Surrogate-model predictions

Si-site Bi with an adjacent Si vacancy [-2] in SiC [F-43m] (3C) was studied in ML-predicted HSE06, where its migration barrier equals 4.29 eV.